Estimates, from a fitted model

# ML-estimated specific electrical resistance [μΩ cm]; ML-estimated total thermal conductivity [W/(m K)]
NaYb, 17.0 45